Predictions of a model fitted to DFT:

| Compound | Symmetry | Method | Shear modulus [GPa] |
|---|---|---|---|
| Ba3La6Zn2Ga4Ge4As8 | P1 | ML-r²SCAN | 33.0 |
| Li2BaSn2Te4 | R-3m | ML-r2SCAN+rVV10 | 19.9 |
| CuVW2As4 | P-6m2 | ML-r²SCAN | 81 |
| Mn₆Ba₆Sb₆N₄O₉ | P6₃/mmc, No. 194 | ML-r2SCAN+rVV10 | 36.6 |